Sr2Nd4AlGa3O14 in P-1, for T = 300 K by ML-r2SCAN meta-GGA → lattice thermal conductivity κ_pure of isotopically pure material 2.7 W/(m·K)